Neural-network predictions for possibly hypothetical materials (not calculations)

With ML-r²SCAN+rVV10, we obtain for monoclinic Ba6AsSe3S2 (C2/m, No. 12) (evaluated at temperature T = 300 K) an isotopically pure lattice thermal conductivity of 3.0 W/(m K).

Calculations on a ZrMo2(111) contact on Ba4Sb2O(001) with ML-r²SCAN+rVV10 with HSE06 band edges (remark: this method failed a lab check) yield an electron barrier of 0.1 eV.

With ML-r²SCAN+rVV10 with HSE06 band edges, we obtain for the Ba3SiO5(110)/HfS2(0001) heterojunction a valence offset (film less substrate) of 0.1 eV.

With ML-r2SCAN, we obtain for triclinic PbTi2SnO6 (P-1, No. 2) a hole mass of 1.5 m_e.

With ML-r²SCAN with HSE06's shift, we obtain for amorphous silicon barium oxynitride (Ba/(Si+Ba) = 0.4, N/(N+O) = 0.3) (remark: a learned potential made the glass; this method failed a lab check) an estimated Tauc gap of 4.5 eV.

With ML-HSE06, we obtain for the (011) surface of CuMgGe3N5 (Cmcm) (from the bulk band edges) an ionization potential of 5.9 eV.

With ML-r²SCAN+rVV10, we obtain for amorphous K35Zr34B31 oxide (remark: a learned potential made the glass) a formation energy of -2.9 eV/atom.

Calculations on an a-Zr0.8Si0.2O1.71N0.19/GaN stack with ML-r²SCAN with hybrid band edges (remark: a learned potential made the glass; this method failed a lab check) yield an electron barrier of 1.5 eV.

With ML-r²SCAN+rVV10, we obtain for a-Ga0.46Ge0.29Zn0.25O1.52 (remark: a learned potential made the glass) a density of 5.0 g/cm³.

Calculations on Mg on Al's site in GaAl2P3 (Cc) with ML-HSE06 (remark: further charges may be stable) yield a transition level above valence band (0/-1) of 0.1 eV.

With ML-r²SCAN+rVV10, we obtain for the SrHI homobilayer (remark: this method failed a lab check) a work of separation of 0.25 J/m².

With ML-r²SCAN+D3, we obtain for a-S0.65Ge0.21Ga0.14 (remark: a learned potential made the glass) an estimated gap without tail states of 2.2 eV.